Ag6Zr (space group P-43m)
functional: ML-DFT (r2SCAN)
daylight transmission at 10 nm thickness: 26.5 %

HoInPt (space group P6̄2m)
functional: ML-DFT (r2SCAN)
daylight transmission at 10 nm thickness: 25.4 %

AlCa₃Mg (space group Amm2)
functional: ML-DFT (r2SCAN)
daylight transmission at 10 nm thickness: 48.0 %

Ce₂P₄Pd₂YZr₆ (space group R3m)
functional: ML-DFT (r2SCAN)
daylight transmission at 10 nm thickness: 30.3 %